ML-DFT-r2SCAN predicts that Ga2CrGe2 [P4/mbm] has an unsigned degree of spin polarisation at EF of 0.7 %.

ML-DFT-r2SCAN gives Hf4FeSn2 [I4/mcm, tetragonal] an unsigned degree of spin polarisation at EF of 1.5 %.